Task: estimate the ML-r²SCAN+rVV10 result for Cs6Na3Sr10Ge2Sb7 (P1) (remark: without LO-TO splitting).
Answer: highest zone-center phonon frequency 179 cm⁻¹

Task: estimate the ML-r²SCAN+rVV10 result for Nb4HSe8 (P63/mmc).
Answer: formation energy -0.9 eV per atom

Q: What does ML-optB86b-vdW give for BaCu4As3 (P4/mmm)?
A: The formation energy is -0.4 eV per atom.

Task: estimate the ML-r2SCAN result for WCrPd2 (Amm2).
Answer: shear modulus 86 GPa

Task: estimate the ML-HSE06 with spin–orbit coupling result for the AlAs/In0.625Ga0.375P interface on AlAs(001) (remark: this method failed a lab check).
Answer: electron barrier from the first layer into the second -0.1 eV

Q: What does ML-r2SCAN give for Ba2Pd4GeSb3 (P-4m2)?
A: The bulk modulus is 79 GPa.

Task: estimate the ML-r2SCAN result for the (10-10) facet of SrZn3Sn3PdO12 (P321).
Answer: surface energy 1.4 J/m²

Q: What does ML-HSE06 give for the (0001) facet of Mo31PO48 (R3) (from the bulk band edges)?
A: The ionization potential is 5.3 eV.

Task: estimate the ML-HSE06 result for RbFeO2 (Pna21).
Answer: electronic permittivity 3.3

Q: What does ML-r²SCAN+rVV10 give for bilayer LuBiSe3 (remark: this method failed a lab check)?
A: The work of separation is 0.28 J/m².

Task: estimate the ML-r²SCAN with HSE06 band edges result for Ti on Al's site in AgAlS2 (I-42d) (remark: further charges may be stable).
Answer: transition level above valence band (0/-1) 3.0 eV

Q: What does ML-r²SCAN+U give for Fe2RhO6 (P42/mnm) (remark: without LO-TO splitting)?
A: The highest zone-center phonon frequency is 694 cm⁻¹.

Q: What does ML-r2SCAN give for Y2LaC3 (P-3m1)?
A: The resistivity at 300 K is 77 μΩ cm.

Q: What does ML-r2SCAN give for Sr2YBiO6 (R-3)?
A: The hole mass is 2.8 m_e.

Q: What does ML-r²SCAN+U give for Na2Co5O10 (P1)?
A: The hole mass is 6 m_e.

Task: estimate the ML-r²SCAN+rVV10 result for F-43m BN(110) on a P63/mcm Sc5Si3(10-10) substrate (remark: this method failed a lab check).
Answer: work of separation 2.2 J/m²